* Sc₆HfZr₂C₆ (scandium hafnium zirconium carbide) (#162), (101̄2) facet: ML-r2SCAN+rVV10 surface energy σ 1.66 J/m²
* CaThSb₂ (calcium thorium antimonide) (#123), (203) facet: ML-r²SCAN surface energy σ 0.64 J/m²
* Y₃W₂SbO₁₂(111̄) surface (#7): ML-r²SCAN surface energy σ 0.84 J/m²
* Sc6ZnB11 (P-62m), (11-22) surface: ML-r²SCAN surface energy σ 2.30 J/m²